Machine-learning estimates, not calculations

According to estimated HSE06, a single Na atom replacing Be and the Mo-on-Be substitution side by side in wurtzite BeO in P63mc (remark: shallow levels aren't counted) has a distance of the -2/-3 level below the conduction band of 0.75 eV. According to estimated HSE06, Li in place of one Sc atom paired with Se replacing an O atom in C-type Sc2O3 (remark: shallow levels aren't counted) has a 0/-2 thermodynamic level below the CBM of 3.17 eV.